Estimates for ideal, clean interfaces

Within ML-r2SCAN+rVV10, tetragonal CdSnP<sub>2</sub>(110) deposited on cubic RbGeI<sub>3</sub>(110) is found to have a work of separation W<sub>sep</sub> of 0.29 J m-2.
NiAl(110) on Re-ended ReB2(0001) (rhenium diboride structure) was studied in ML-r2SCAN+rVV10 (remark: this method has passed no lab check, and failed one on pairs that react), where its work of separation W<sub>sep</sub> equals 4.49 J m-2.
Within ML-r2SCAN+rVV10, orthorhombic Ag<sub>3</sub>PS<sub>4</sub>(100) deposited on orthorhombic ZnGeN<sub>2</sub>(100) is found to have a work of separation W<sub>sep</sub> of 0.77 J m-2.
Within ML-r2SCAN+rVV10, Pm-3m LaPd3(100) on P63/mmc YSF(10-10) (remark: this method failed a lab check: work of separation) is found to have a work of separation W<sub>sep</sub> of 0.93 J m-2.